Estimates, from a fitted model

# ML-estimated atomic volume Ω [Å³]
Cs2FeH4Se2O10 14.72
Yb₁₁Hf₄S₂₂ 21.7
AlTe4Se4N4Cl2F6 (C2/c) 21.4
AlH₅C₅I₃N (P-1, #2) 18.55
Ga₂H₆N₃As₃O₉ 11.16
Mo₈O₁₅ 11.00
Na₅Sn₀.₀₃Ge₀.₉₇As₃ 24.6
La9LiMo16O35 13.02
Tl₄V₂Se₁₁ (P-1, #2) 27.2
Zr₂TiCo₁₄Ni₂ 12.23
SmFe₂BrS₄ 22.7
Co3OsC4 (C2/m) 8.93
Bi₂CoZn 22.3
Rb₂Pd₀.₀₂Pt₀.₉₈C₄N₄ 21.2
Co₂PO₄F 11.15
Ti₀.₄Mn₀.₆Cl₃ 24.7
AsFO₃Sn (Cc, #9) 15.14
Cs₂SeO₃ (P-3, #147) 24.2
Rb₂CuC₄N₄ 20.4
Sr4Mn3NbO12 11.92
Na14Ge4Te6S7 26.5
NaCaFeF₆ 13.78
CuC₅BrNClF₄ 16.00
HfMgNiO₄ 11.12